triclinic Ba2NiPdGa4 (P-1) by ML-DFT (r2SCAN) → Pugh's ratio B/G 2.30